{"compound": "Sr2CaBN3", "space_group": "P4/mmm", "system": "N vacancy", "method": "ML-hybrid DFT (HSE06)", "remark": "further charges may be stable", "ε(+/0) − Ev [eV]": 1.68}
{"compound": "rhombohedral Mg4Se3S", "space_group": "#160", "method": "ML-evGW0", "estimated energy band gap [eV]": 4.82}
{"compound": "rhombohedral In4SnS8 (stannum indium sulfide)", "space_group": "#160", "method": "ML-DFT (r2SCAN)", "ε(0)": 12.9}
{"compound": "orthorhombic In2Pd3As", "space_group": "#63", "method": "ML-DFT (r2SCAN)", "formation energy per atom [eV per atom]": -0.49}